These calculated values have been blurred a little, so none is exact.

Based on approximate r2SCAN with HSE06 band edges, the barrier height Φ_Bp for IrGa on c-BN(110) (remark: this method failed its lab check) is estimated at 3.0 eV.
The approximate r2SCAN E_b (solute–vacancy, positive = attractive) for Mn migration by the vacancy mechanism in Ti (P63/mmc, hcp, on Ti's site, paired with a vacancy of Ti) is about 0.13 eV.
The ΔE_seg per defect obtained with approximate r2SCAN for the Ru(101̄1) GB with C_i at site 1 and C_i at site 2 is about -0.58 eV.
Q: What is the approximate r2SCAN energy of segregation from the silicon interior to the interface for Si₀.₇₅Ge₀.₂₅ on (110) Si with As substitution for either Ge or Si at the interface (2D concentration of 0.6×10¹⁴ atoms per cm²) (remark: the alloy is an ordered stand-in)? A: 0.0 eV.
The approximate r2SCAN+rVV10 with HSE06 band edges prediction for the barrier height for holes going from ZnO to GdVO₄ of P63mc ZnO(10-10) on I41/amd GdVO4(110) (remark: 4f levels left out) is 0.9 eV.
Checked the approximate r2SCAN+rVV10 with HSE06 band edges barrier height for holes going from Mg₃Sb₂ to Bi₄Te₃ for trigonal Mg₃Sb₂(0001) on rhombohedral Bi₄Te₃(101̄4) and got 0.2 eV.
The predicted segregation energy at the most favorable site for Ga solute in hcp Co at 750 K, using approximate r2SCAN, is about -0.4 eV.
The short answer is that the approximate r2SCAN metastable transition level ε(0/+1) measured from the VBM for the O-Nb pair (Oᵢ–Nb_Hf) in monoclinic HfO₂ (remark: Nb_Hf–O_i(+1) is lower with its parts further apart) is 1.4 eV.
Approximate r2SCAN puts the impurity segregation energy (interface minus bulk GaAs) for scandium substituted for aluminum or gallium at the interface between Al₀.₂₅Ga₀.₇₅As and the GaAs(001) substrate (2D concentration of 0.78×10¹⁴ atoms per cm²) at -0.10 eV.
Approximate dielectric-dependent hybrid with spin–orbit coupling | the PbHfO₃–PbZrₓSn₁₋ₓO₃ (x = 0.25) heterointerface, coherently strained to (001)-oriented PrScO₃ (remark: this method failed a lab check: barrier for electrons) | barrier height for electrons going from PbHfO₃ to PbZr₀.₂₅Sn₀.₇₅O₃ | about -0.4 eV
We consider the H-N pair (Hᵢ–N_P) in GaP, for which the approximate HSE06 transition level ε(0/+1) measured down from the CBM is 0.6 eV.
Result for the Ge/Si₀.₂₅Ge₀.₇₅(001) heterojunction with Br incorporated interstitially at the interface (2D concentration of 0.79×10¹⁴ atoms per cm²) (remark: the alloy is an ordered stand-in), approximate r2SCAN level, energy of segregation from the germanium interior to the interface: -0.07 eV.
